Estimated by a model fitted to DFT

- cubic YZn(110)/γ′-Cu3Al(100) interface: surrogate r²SCAN+rVV10 ideal work of separation 2.7 J m⁻²
- rock-salt GdSb(100)/tetragonal Na2HgO2(001) interface: surrogate r²SCAN+rVV10 (remark: this method failed a lab check: work of separation) ideal work of separation 0.9 J m⁻²
- Pnma IrGe(001) on Fd-3m Si(100): surrogate r²SCAN+rVV10 (remark: this method failed a lab check: work of separation) ideal work of separation 2.6 J m⁻²
- interface between Y(0001) and KCl(110) (rock salt structure): surrogate r²SCAN+rVV10 (remark: this method failed a lab check: a work of adhesion's change between two substrates) ideal work of separation 0.7 J m⁻²
- tetragonal BaNb7O9(001)/cubic Fe3O4(100) interface: surrogate r²SCAN+rVV10 ideal work of separation 2 J m⁻²
- rhombohedral MgAl2Se4(0001)/cubic PbTiO3(100) interface: surrogate r²SCAN+rVV10 ideal work of separation 0.3 J m⁻²
- interface between NiAl(110) and ZnTiO3(10−14) (ilmenite structure): surrogate r²SCAN+rVV10 (remark: this method failed a lab check: a work of adhesion's change between two substrates) ideal work of separation 1.7 J m⁻²
- orthorhombic Co2Si(100)/rhombohedral RbTmO2(10-14) interface: surrogate r²SCAN+rVV10 (remark: this method failed a lab check: work of separation) ideal work of separation 1.8 J m⁻²
- hcp Tl(10-11)/cubic TaN(100) interface: surrogate r²SCAN+rVV10 ideal work of separation 1 J m⁻²
- fluorite CaF2(110)/cubic RbF(100) interface: surrogate r²SCAN+rVV10 ideal work of separation 0.5 J m⁻²
- orthorhombic TiGe2(111)/rhombohedral MgCN2(01-12) interface: surrogate r²SCAN+rVV10 (remark: this method failed a lab check: work of separation) ideal work of separation 0.3 J m⁻²
- C2/m TaAs2(10-1) on Im-3m W(100): surrogate r²SCAN+rVV10 ideal work of separation 3.6 J m⁻²
- orthorhombic TiGe2(010)/hexagonal Tc(0001) interface: surrogate r²SCAN+rVV10 ideal work of separation 3.3 J m⁻²
- tetragonal AgAlS2(101)/defect chalcopyrite ZnAl2Te4(100) interface: surrogate r²SCAN+rVV10 ideal work of separation 0.3 J m⁻²
- P-3m1 TiSe2(0001) on P6/mmm TaB2(10-12): surrogate r²SCAN+rVV10 ideal work of separation 1.5 J m⁻²
- cubic FeNi3(111)/trigonal NiTe2(0001) interface: surrogate r²SCAN+rVV10 ideal work of separation 2.1 J m⁻²